Q: What does ML-r2SCAN give for a neutral La vacancy in LaW2Sn in R-3m (La-rich)?
A: The energy of formation is 2.88 eV.

Q: What does ML-r²SCAN+rVV10 give for a neutral Si vacancy (VSi) in Na$_{6}$Si$_{21}$B$_{26}$As$_{24}$ in No. 198 (Si-rich chemical potentials)?
A: The energy of formation is 1.69 eV.

Task: estimate the ML-r2SCAN result for a neutral Se vacancy in Cu2ZnSnTe3Se in P1 (Se-rich).
Answer: energy of formation 2.19 eV

Q: What does ML-r2SCAN give for a neutral Sc vacancy in Sc4Pt3Cu in P4/mmm (Sc-rich)?
A: The energy of formation is 2.30 eV.

Task: estimate the ML-r2SCAN result for a neutral S vacancy (Vac$_{S}$) in Be$_{4}$V$_{6}$N$_{12}$S in No. 217 (S-rich chemical potentials).
Answer: energy of formation 4.18 eV

Task: estimate the ML-r²SCAN+rVV10 result for a neutral Ba vacancy (VBa) in Ba$_{5}$HfN$_{5}$ in No. 2 (Ba-rich chemical potentials).
Answer: energy of formation 3.19 eV

Q: What does ML-r²SCAN+rVV10 give for a neutral S vacancy (VS) in Rb$_{2}$Ge$_{2}$S$_{5}$ in No. 15 (S-rich chemical potentials)?
A: The energy of formation is 1.19 eV.

Q: What does ML-r2SCAN give for a neutral Cr vacancy (VCr) in LiCrSnS$_{4}$ in No. 74 (Cr-rich chemical potentials)?
A: The energy of formation is 5.85 eV.

Task: estimate the ML-r2SCAN result for a neutral N vacancy (VN) in Sr$_{2}$ZnTiN$_{3}$ in No. 194 (N-rich chemical potentials).
Answer: energy of formation 2.54 eV

Q: What does ML-r2SCAN give for a neutral Ge vacancy (VGe) in Ca$_{2}$PdGe$_{3}$ in No. 191 (Ge-rich chemical potentials)?
A: The energy of formation is 1.97 eV.

Task: estimate the ML-r2SCAN result for a neutral In vacancy (VIn) in Ti$_{5}$In$_{4}$ in No. 92 (In-rich chemical potentials).
Answer: energy of formation 2.01 eV

Q: What does ML-r2SCAN give for a neutral S vacancy (VS) in Cu$_{2}$BeGeS$_{4}$ in No. 121 (S-rich chemical potentials)?
A: The energy of formation is 2.20 eV.